Surrogate-model predictions (not calculations):

Q: What does ML-r2SCAN+rVV10 give for a-Se-Ge-Ga (29 at.% Ge and 13 at.% Ga, balance Se) (remark: a learned potential made the glass)?
A: The density is 4.6 g/cm³.

Task: estimate the ML-DFT (r2SCAN) result for ordered Mg2Sn0.0625Si0.9375 (Im-3m).
Answer: hole mass 0.4 m_e

Q: What does ML-DFT-PBEsol give for Pd2Rh5Sn (I4/mcm)?
A: The shear modulus is 86 GPa.

Task: estimate the ML-DFT (r2SCAN) result for the Pb impurity in Ru at T = 600 K.
Answer: free energy of segregation to grain boundaries -1.0 eV